La2Ag4InAl3 (P-4m2) by ML-r2SCAN meta-GGA -> unscreened free-electron (Drude) plasma energy 4.78 eV
Pt3ZrSc2 (Cmmm) by ML-r2SCAN meta-GGA -> −ε′/ε″ (633 nm) 0.82
Ba35SbTe28S9 (R3m) by ML-r²SCAN+rVV10 and r²SCAN -> longitudinal piezoelectric d constant maximised over direction 5.2 pC/N
In5Au3Ca2 (Cmc2_1) by ML-r2SCAN meta-GGA -> minimum unscreened plasma energy over polarizations 2.61 eV
Hg2AsN (P6_3/mmc) by ML-r2SCAN meta-GGA -> spectral width of the hyperbolic regime 0.163 eV
Ag2CO3 (P31c) by ML-r2SCAN meta-GGA -> mean atomic volume 13.1 Å^3/atom
H2MgSiO4 (P2_1/c) by ML-r2SCAN meta-GGA -> F_vib(1000 K) -46 meV atom⁻¹
AlCoSiNiAg4 (Cmm2) by ML-r2SCAN meta-GGA -> imaginary part of the interband dielectric function at 1 eV 35.6